Output of a DFT surrogate for materials that may not exist (not calculations).

1L-GeSe contacted by Sn(100)
functional: ML-r²SCAN+rVV10
unrelaxed W_sep: 0.52 J m⁻²

I4_1/amd Mo2N(001) on I4/mmm Ba3Lu2O6(001)
functional: ML-r²SCAN+rVV10 with HSE06 band edges
remark: this method failed a lab check
electron injection barrier: 0.41 eV

GaAs/In0.125Al0.3125Ga0.5625As0.875Sb0.125, pseudomorphic on GaAs(001)
functional: ML-HSE06 with spin–orbit coupling
remark: this method failed a lab check
valence band step from In0.125Al0.3125Ga0.5625As0.875Sb0.125 to GaAs: -0.12 eV

Bi6Cs6In3Rb6Sb (space group P-1)
functional: ML-r²SCAN+rVV10
conduction-band effective mass: 0.188 m_e

BaMnO8S2 (space group R-3)
functional: ML-r²SCAN+U
conduction-band effective mass: 0.60 m_e

I4/mmm TaNi2(001) on C2/c Ta2O5(100)
functional: ML-r²SCAN+rVV10 with HSE06 band edges
remark: this method failed a lab check
electron injection barrier: 0.80 eV

La2O5Sr2 (space group Cmce)
functional: ML-r²SCAN+rVV10
conduction-band effective mass: 1.61 m_e

Au4Fe2La9Sn12 (space group C2/m)
functional: ML-r2SCAN
Drude plasma energy ħΩ_p: 1.78 eV